Surrogate-model predictions

CuAu(101) on KBr(001) (rock salt structure); ML-predicted r2SCAN+rVV10 (remark: this method failed a lab check: a work of adhesion's change between two substrates); work of separation: 0.5 J/m²
Cmcm CaAg(010) on I4/m Ti5Te4(110); ML-predicted r2SCAN+rVV10; work of separation: 0.9 J/m²
monoclinic Pt3Si(110) covered by monoclinic MoO2(10-1); ML-predicted r2SCAN+rVV10; work of separation: 1.9 J/m²
P63/mmc Tl(10-11) on Fm-3m GeTe(110); ML-predicted r2SCAN+rVV10 (remark: this method failed a lab check: work of separation); work of separation: 0.6 J/m²
Fd-3m Ge(100) on Pnma YCuS2(100); ML-predicted r2SCAN+rVV10; work of separation: 0.9 J/m²
F-43m SiC(100) on P63/mmc BN(0001); ML-predicted r2SCAN+rVV10; work of separation: 1.3 J/m²
C15 HfMo2(111) covered by hexagonal Ti2GaC(0001); ML-predicted r2SCAN+rVV10; work of separation: 5.5 J/m²
hexagonal SrTa4O11(10-12) covered by rhombohedral Ti5Al2C3(0001); ML-predicted r2SCAN+rVV10 (remark: this method failed a lab check: work of separation); work of separation: 3 J/m²
I-43d Y2C3(100) on F-43m CdS(100); ML-predicted r2SCAN+rVV10 (remark: this method failed a lab check: work of separation); work of separation: 2.2 J/m²
cubic PtAl(110) covered by cubic ZrC(100); ML-predicted r2SCAN+rVV10; work of separation: 2.7 J/m²
cubic TiIr3(111) covered by hexagonal Ta5N6(0001); ML-predicted r2SCAN+rVV10; work of separation: 3.5 J/m²
orthorhombic CrSBr(001) covered by tetragonal Mo5Si3(101); ML-predicted r2SCAN+rVV10 (remark: this method failed a lab check: work of separation); work of separation: 0.7 J/m²
P6/mmm AlB2(0001) on P6222 NbGe2(0001); ML-predicted r2SCAN+rVV10; work of separation: 3.2 J/m²
proustite Ag3AsS3(11-20) covered by fcc Pt(110); ML-predicted r2SCAN+rVV10 (remark: this method failed a lab check: work of separation); work of separation: 2.1 J/m²
I4/mmm Gd2BiO2(103) on P42/mnm Ti2N(210); ML-predicted r2SCAN+rVV10; work of separation: 2.7 J/m²
hexagonal SrPd5(10-10) covered by trigonal ZrTe2(0001); ML-predicted r2SCAN+rVV10; work of separation: 1.4 J/m²